Values estimated by a neural network for possibly hypothetical materials (not simulated directly)

With ML-DFT (r2SCAN), we obtain for a (011)-oriented LaH₂Mg₂ surface (space group P2₁/m) a WF of 3.02 eV.